Surrogate-model predictions for possibly hypothetical materials (not first-principles results).

Task: estimate the ML model of a dielectric-dependent hybrid + spin-orbit coupling result for the Sr0.5Pb0.5SnO3/Ba0.5Ca0.5SnO3 heterojunction, strained to Ba0.5Sr0.5ZrO3 (001) (remark: this method failed a lab check).
Answer: hole barrier from the first layer into the second 0.9 eV

Q: What does an ML model of a dielectric-dependent hybrid + spin-orbit coupling give for the Sr0.5Pb0.5SnO3/Sr0.5Pb0.5Sn0.75Ge0.25O3 heterojunction, strained to BaZr0.5Ti0.5O3 (001) (remark: this method failed a lab check)?
A: The hole barrier from the first layer into the second is 0.0 eV.

Task: estimate the ML model of a dielectric-dependent hybrid + spin-orbit coupling result for the LaInO3/BiLuO3 heterojunction, strained to BaSnO3 (001) (remark: this method failed a lab check).
Answer: hole barrier from the first layer into the second -0.8 eV

Task: estimate the ML model of a dielectric-dependent hybrid + spin-orbit coupling result for the NaSbO3/Ba0.5Pb0.5TiO3 heterojunction, strained to LaAl0.75Sc0.25O3 (001) (remark: this method failed a lab check).
Answer: hole barrier from the first layer into the second -2.0 eV